Surrogate-model predictions

Compound	Functional	Remark	Work per unit area to separate the interface into two free surfaces [J m⁻²]
tetragonal Fe₂B(101) deposited on rhombohedral RbTbSe₂(101̄1)	ML-estimated r2SCAN+rVV10	this method failed a lab check: work of separation	0.88
Cmcm TaB(010) on P42/mnm RuIn3(001)	ML-estimated r2SCAN+rVV10	this method failed a lab check: work of separation	3.64
tetragonal Ba₄As₂O(110) deposited on tetragonal SnO₂(110)	ML-estimated r2SCAN+rVV10	-	1.09
Fm-3m CaSe(100) on F-43m VFeSb(100)	ML-estimated r2SCAN+rVV10	-	1.39